Please note that all values here are machine-learned estimates of the indicated method's results, not actual calculations or measurements. Some random noise has been added.

In estimated HSE06, the pairing energy (neutral pair from neutral constituents, isolated defects minus complex) associated with the Si_O–Nb_i pair in fluorite CeO2 is 0.9 eV.
The short answer is that the estimated r2SCAN segregation energy per atom (most stable interface position minus a position inside the semiconductor) for the oxygen interstitial at the SiGe(110) face beneath a layer of ScIr2 (relaxed from COD 2310175) (remark: an idealized interface) is about -0.6 eV.
Estimated HSE06 puts the interstitial detachment energy (cost of moving the added interstitial far from the cluster, all species neutral) for the complex formed when one ruthenium atom in an interstitial position joins a cluster of one Ga substituted next to a vacancy in α-germanium at 3.6 eV.
Estimated HSE06 predicts the binding energy (positive if they attract) (between neutral defects) for substitutional As on the Cu site adjacent to a Ru interstitial in cuprite (copper(I) oxide) to be 2.62 eV.
In estimated r2SCAN, the work of separation after relaxation associated with Rh(001) bonded to B-terminated NbB2(0001) (aluminium diboride structure) with chlorine at an areal density of 5.2 nm^-2 in between (remark: not checked against measurements) is 1.18 J m-2.
If you need the binding energy (positive if they attract) (between neutral defects) for a complex of interstitial chromium and a substitutional bismuth impurity at the oxygen site (Cr(i)–Bi(O)) in bixbyite In2O3 (#206), estimated HSE06 gives about 1.2 eV.
Using estimated r2SCAN, we find that the interfacial segregation energy (energy at the preferred interface site, taking the semiconductor interior as zero) for the W5Si3/Si(111) heterointerface hosting iron at an interstitial site (remark: an idealized interface) is -2.5 eV.
